Estimates, from a fitted model

"Ag1 Cl4 Cu2 H8 N1 O3","ML-estimated θ_D","208 K"
"GdFe₃.₉₆Al₇.₉₂Be₀.₀₈","ML-estimated θ_D","483 K"
"Fe2 Nb1 Si1","ML-estimated θ_D","549 K"
"Nd1 Sb2 Te3","ML-estimated θ_D","197 K"
"Pm1 Pt2","ML-estimated θ_D","259 K"
"Ca2 Mn3 Zr5","ML-estimated θ_D","260 K"
"La1 Ni1 Si3","ML-estimated θ_D","425 K"
"Mn₀.₉Ba₀.₁Al₂O₄","ML-estimated θ_D","623 K"